Task: estimate the ML-r²SCAN result for the a-SiO2/aluminum oxide/a-HfO2 heterostructure with an interlayer cation sheet density of 10.9×10¹⁴ cm⁻² (remark: a learned potential made the glass; this method failed a lab check; the HfO2 is largely crystalline).
Answer: threshold shift 0.200 V

Task: estimate the ML-r2SCAN+rVV10 result for Pt(001) on top of Mg2SiO4(100) (remark: this method failed a lab check).
Answer: work of separation 1.17 J/m²

Q: What does ML-r2SCAN+rVV10 give for F-43m ZnS(110) on Fm-3m ThP(100) (remark: this method failed a lab check)?
A: The work of separation is 0.94 J/m².

Q: What does ML-r2SCAN+U give for the (1 1 0) surface plane of tetragonal BaMnO3 (barium manganite) [P-4m2, #115] (from the bulk band edges)?
A: The ionization energy is 5.47 eV.